| Formula | Space group | Functional | m$_{h}$* [m_e] |
|---|---|---|---|
| orthorhombic Y$_{11}$Al$_{20}$VO$_{48}$ | No. 22 | ML-DFT-r2SCAN | 33 |
| tetragonal BaAu$_{2}$F$_{8}$ | No. 82 | ML-DFT-r2SCAN | 20.7 |